Crystal	Space group	System	Theory	Remark	Result
Ca(FCI)2·2H2O	Pnma	-	ML-r2SCAN and r2SCAN+rVV10	-	static permittivity 5.39
AcTiAsO6	P42nm	neutral O vacancy, O-rich	ML-DFT (r2SCAN)	-	defect formation energy 3.29 eV
W3Al–Al2O3 interface, with 2 interfacial O atoms per nm²	-	-	ML-DFT (r2SCAN)	a learned potential made the glass; this method failed a lab check	effective work function 4.15 eV
CoAl/CdTe(110)	-	-	ML-DFT (r2SCAN)	-	interface energy 1.38 J/m²